Neural-network predictions (not first-principles results)

Task: estimate the ML-r²SCAN+rVV10 result for the MoSSe monolayer (Se side down)/TiTe₂ interface.
Answer: Wad (unrelaxed) 0.3 J/m²